At the ML-r2SCAN level, F3 Ga1 (No. 137) shows a static dielectric constant ε0 of 5.93.
At the ML-PBEsol+U level, Ca1 Mn1 O3 (No. 148) shows a static dielectric constant ε0 of 16.9.
At the ML-r²SCAN and r²SCAN+rVV10 level, Li5Pr2Nd3S10 (P-1) shows a static dielectric constant ε0 of 17.1.
At the ML-r²SCAN+rVV10 and PBEsol+U level, Au1 Rb1 S3 Si1 (No. 43) shows a static dielectric constant ε0 of 7.7.
At the ML-r²SCAN+U, with HSE06's ε∞ level, Al3 Cs2 In3 O12 Sn1 (No. 33) shows a static dielectric constant ε0 of 9.7.
According to ML-r2SCAN, Ge2 N3 Na1 (No. 36) has a static dielectric constant ε0 of 9.2.
At the ML-r²SCAN+U and HSE06 level, CuCo2(PO4)2 (P-1) shows a static dielectric constant ε0 of 6.6.
At the ML-r²SCAN+rVV10 level, Ag2 Ge2 Te6 Zn3 (No. 166) shows a static dielectric constant ε0 of 59.0.
According to ML-r2SCAN, Ba6Ta2O11 (P1) has a static dielectric constant ε0 of 21.1.
At the ML-r²SCAN, with HSE06's ε∞ level, Gd2 O12 W3 (No. 230) shows a static dielectric constant ε0 of 6.48.
According to ML-HSEsol, RbLaPo2 (R-3m) has a static dielectric constant ε0 of 12.4.
According to ML-r²SCAN and r²SCAN+rVV10, ordered ZrSe₃.₇₅S₁.₂₅ (No. 10) has a static dielectric constant ε0 of 11.1.
According to ML-r2SCAN, RuAs4 (P-31m) has a static dielectric constant ε0 of 25.8.
According to ML-r²SCAN and r²SCAN+rVV10, Si2P10RuW2 (P-1) has a static dielectric constant ε0 of 20.8.
At the ML-r²SCAN and r²SCAN+rVV10 level, C₈H₆ClN₃O (No. 2) shows a static dielectric constant ε0 of 4.13.
At the ML-r²SCAN+rVV10 level, Ca2 Cd3 Hg3 S4 Te4 (No. 5) shows a static dielectric constant ε0 of 12.9.